Predictions of a model fitted to DFT for possibly hypothetical materials (not simulated directly).

We ran ML-HSE on BaPd3Ti4O12 [I23] and found that its estimated band-gap energy is 2.1 eV.

We ran ML-HSE on monoclinic AlIn2CuS4 [C2/c] and found that its estimated band-gap energy is 1.7 eV.

We ran ML-GW (G₀W₀@HSE06) on monoclinic Hg4Ag5P8At5 [C2/m] and found that its estimated band-gap energy is 1.4 eV.

We ran ML-HSE06+D3 on YIrSe2S [Pnma] and found that its estimated band-gap energy is 1.5 eV.

We ran ML-HSE on trigonal BeMn15Ca7SrP16 [P3m1] and found that its estimated band-gap energy is 1.1 eV.

We ran ML-HSE on orthorhombic ZrAg2Rb2S4 [C222] and found that its estimated band-gap energy is 3.0 eV.

When trigonal Sc16Te6As3S [P-3m1] is calculated with ML-HSE, the estimated band-gap energy is 0.0 eV.

We ran ML-HSE on orthorhombic Pd2Co3Li10S15 [Cmmm] and found that its estimated band-gap energy is 0.0 eV.